Calculated results with some random noise added

formula; space group; case; theory; remark; result
corundum (Al2O3); -; 1NN complex of the Si-on-Al substitution with Ca substituting for Al; approximate HSE06; -; 0/-2 ionization level above the VBM 6.72 eV
ZB GaAs; -; V_As defect as a nearest neighbour of substitutional Si on the Ga site; approximate HSE06; Si_Ga–v_As can rearrange into a lower defect; +2/0 level relative to the VBM 0.92 eV
4H-SiC; -; Ga on Si's site next to Si on C's site; approximate HSE06; "Ga_Si–Si_C(+5) can rearrange into a lower defect; Ga_Si–Si_C(+5) may not be converged; Ga_Si–Si_C(+1) can rearrange into a lower defect; Ga_Si–Si_C can rearrange into a lower defect"; thermodynamic +5/+1 level above the valence band 0.03 eV
bulk 2H-WS2; -; Cl on S's site next to Cl on S's site; approximate HSE06; -; 0/-1 ionization level above the VBM 1.45 eV
silicon; -; arsenic atom occupying a silicon site paired with carbon at a silicon site; approximate HSE06; -; transition level for +1/0 relative to the VBM 0.51 eV
β-Si3N4; P63/m; nearest-neighbour pair of substitutional C on the Si site and C at a site normally held by N; approximate HSE06; -; -1/-3 level relative to the VBM 4.53 eV
zinc-blende InP; F-43m; first-neighbour pair formed by Cd substituting for In and Be at a site normally held by In; approximate HSE06; the host may rearrange around Be_In–Cd_In(0); (0/-2) level measured from the valence band maximum 0.73 eV
monoclinic HfO2; P21/c; In_Hf-Ta_Hf pair; approximate HSE06; -; ε(+1/0) − E_V -0.11 eV
zinc-blende ZnS; -; Cl on S's site next to a vacancy of Zn; approximate HSE06; the host may rearrange around Cl_S–v_Zn(+1); thermodynamic charge transition level (+1/-1) from the valence band 0.59 eV
zircon-type HfSiO4; -; nearest-neighbor pair of Y in place of one Hf atom and a Si_Hf substitution; approximate HSE06; -; position of the -2/-3 level above the VBM 5.85 eV
B4 ZnO; -; nearest-neighbor pair of a V_Zn vacancy and lithium on the zinc site; approximate HSE06; -; thermodynamic charge transition level (-1/-2) from the valence band 1.31 eV
HfZrO4; Pc; Ga on Hf's site next to N on O's site, an ordered alloy; approximate HSE06; "Ga_Hf–N_O(+6) may not be converged; Ga_Hf–N_O(+4) has rearranged away from the named sites"; ε(+6/+4) − E_V 0.8 eV
α-GaN; -; substitutional aluminum on the gallium sublattice next to calcium in place of one gallium atom; approximate HSE06; -; thermodynamic +1/0 level above the valence band -0.18 eV
monoclinic ZrO2; P21/c; nearest-neighbour pair of a single Nb atom replacing Zr and the Hf-on-Zr substitution; approximate HSE06; -; 0/-1 ionization level above the VBM 4.47 eV
2H-WSe2; -; nearest-neighbour configuration of one Nb atom in place of a host W atom and one O atom in place of a host Se atom; approximate HSE06; -; ε(0/-1) referenced to the valence band edge 0.5 eV
cubic BAs; F-43m; Si on B's site next to a vacancy of B; approximate HSE06; -; -1/-2 level relative to the VBM 1.02 eV
rhombohedral LaAlO3; -; Al vacancy; approximate HSE06; the host may rearrange around v_Al(+1); +1/0 level, VBM-referenced 0.85 eV
quartz-type GeO2; -; Hf_Ge-V_Ge complex; approximate HSE06; "the host may rearrange around Hf_Ge–v_Ge(+2); the host may rearrange around Hf_Ge–v_Ge(+1); a lower state of Hf_Ge–v_Ge(+2) may be missing"; +2/+1 thermodynamic level (from VBM) 0.09 eV
cubic Y2O3; Ia-3; Y vacancy; approximate HSE06; the host may rearrange around v_Y(+1); location of ε(+1/0) above the valence band edge 1 eV
β-Ga2O3; -; F at an O site paired with Si on the Ga site; approximate HSE06; "F_O–Si_Ga(0) has rearranged away from the named sites; at or just beyond a band edge in HSE06"; ε(+2/0) above the valence band maximum 4.22 eV
zinc-blende SiGe; F-43m; single Ge vacancy paired with B substituting for Si at nearest-neighbour distance, an ordered alloy; approximate HSE06; "B_Si–v_Ge(0) can rearrange into a lower defect; B_Si–v_Ge(-1) can rearrange into a lower defect"; transition level above valence band (0/-1) 0.67 eV
bixbyite In2O3; -; extra O atom between lattice sites immediately neighbouring interstitial O; approximate HSE06; -; transition level above valence band (+1/0) 1.51 eV
wurtzite AlN; -; first-neighbour pair formed by S occupying one N site and Ti at a site normally held by Al; approximate HSE06; -; energy of the +1/0 transition above the valence band top 3.48 eV
cubic diamond (C); -; nearest-neighbour configuration of the N-on-C substitution and a single Sn atom replacing C; approximate HSE06; -; transition level above valence band (+1/0) 3.38 eV
hexagonal La2O3; -; Sr in place of one La atom beside a Hf atom occupying a La site; approximate HSE06; -; 0/-1 level relative to the VBM 4.81 eV
zircon (ZrSiO4); -; first-neighbour pair formed by a single La atom replacing Zr and an empty O lattice site; approximate HSE06; -; ε(-1/-2) above the valence band maximum 6.13 eV
bixbyite Sc2O3; -; nearest-neighbour pair of Mg on the Sc sublattice and a single Sc vacancy; approximate HSE06; -; 0/-1 level, VBM-referenced 1.34 eV
InGaZnO4; P2/m; nearest-neighbor pair of a missing indium atom and zinc at a gallium site, an ordered alloy; approximate HSE06; "the host may rearrange around Zn_Ga–v_In(-1); Zn_Ga–v_In can rearrange into a lower defect"; ε(-1/-3) − E_V 2.12 eV
bulk hexagonal BN; -; complex of Mg at a B site and an extra, interstitial H atom; approximate HSE06; -; +1/0 thermodynamic level (from VBM) 0.82 eV
ceria (CeO2); Fm-3m; O vacancy; approximate HSE06; a lower state of v_O(+1) may be missing; ε(+2/+1) − E_V 2.48 eV
cuprite (Cu2O); -; nearest-neighbour configuration of N substituting for O and a single Cu vacancy; approximate HSE06; -; 0/-1 level, VBM-referenced 0.32 eV
germanium; -; S_Ge-F_i complex; approximate HSE06; -; transition level for +1/-1 relative to the VBM 0.7 eV